Approximate values from a learned model (not calculations)

ML-r2SCAN+rVV10 with HSE06 band edges run on VN (100)/1L BiOCl (remark: this method failed a lab check) finished: n-type SBH = -0.39 eV
ML-DFT (r2SCAN) run on rhombohedral Al9H24Rh3Y4 (space group #155) finished: ħω_p = 1.62 eV
ML-DFT (r2SCAN) run on tetragonal Ge3Rh4Zr (space group #123) finished: K0 = 193 GPa
ML-DFT (r2SCAN) run on monoclinic LiGaO2 (lithium gallium oxide) (space group #8), temp. 300 K finished: phonon thermal conductivity of the isotopically pure crystal = 26.2 W m⁻¹ K⁻¹
ML-r2SCAN+rVV10 run on CaN2Br2 (space group C2/m), (100) surface finished: ionization energy = 7.66 eV
ML-hybrid DFT (HSE06) run on beta-N2SZr2, S monovacancy (V_{S}) (remark: further charges may be stable) finished: (1+/0) thermodynamic transition level above the valence band edge = 1.42 eV
ML-DFT (r2SCAN) run on tetragonal BC4N4Tl (space group #88), (1 0 1) surface finished: ionization energy = 8.09 eV
ML-r2SCAN+rVV10 run on amorphous Ge56In27Sn17 oxide (remark: a learned potential made the glass) finished: density ρ = 5.37 g/cm3
ML-r2SCAN+U run on orthorhombic MnO5SiSr (space group #64) finished: heat of formation = -2.76 eV atom⁻¹
ML-DFT (r2SCAN) run on Ba3Ta on amorphous HfO2 (remark: a learned potential made the glass) finished: work of adhesion Wad for rigid separation = 2.51 J m-2
ML-DFT (r2SCAN) run on VSi2 on BeTe(001) finished: areal energy density of the interface = 1.81 J m-2
ML-r2SCAN+rVV10 with HSE06 band edges run on Pd (111)/Al2O3 (01−12) (corundum type) interface finished: n-type SBH = 4.69 eV
ML-DFT (r2SCAN) run on Y5Al2Te (space group I4/mcm), (103) surface finished: surface energy σ = 1.05 J m-2
ML-BEEF-vdW, on RPBE's structures run on hexagonal Sn2Ta9Se6 (tin tantalum selenide) (space group #189), (10-10) surface finished: energy of adsorption Ead of hydrogen at the BEEF-vdW level = -0.92 eV
ML-r2SCAN+rVV10 with HSE06 band edges run on Im-3m K(110) on F-43m BSb(111)A (remark: this method failed a lab check) finished: n-type SBH = 1.00 eV
ML-DFT (r2SCAN) run on tetragonal Ag2GeSe4Sn (space group #121), neutral Se monovacancy (V_{Se}), Se-rich conditions finished: defect formation energy = 1.36 eV